| Formula | Space group | System | Functional | Result |
|---|---|---|---|---|
| SiSbAs5S5 | P-31m | at 300 K | ML-r2SCAN+rVV10 | lattice thermal conductivity κl in the absence of isotopic disorder 3.6 W/m·K |
| B6Cs4P5Sb6 | F23 | temperature: 300 | ML-DFT-r2SCAN | direction-averaged phonon thermal conductivity of the isotopically pure crystal at 300 K from the Boltzmann transport equation with r2SCAN 0.304 W/m·K |
| Cd3Te4Tl2 | P-3m1 | - | ML-DFT-r2SCAN | direction-averaged phonon thermal conductivity of the isotopically pure crystal at 300 K from the Boltzmann transport equation with r2SCAN 0.42 W/m·K |
| PbZr(BO3)2 | R-3 | temperature: 300 | ML-DFT-r2SCAN | direction-averaged phonon thermal conductivity of the isotopically pure crystal at 300 K from the Boltzmann transport equation with r2SCAN 2.46 W/m·K |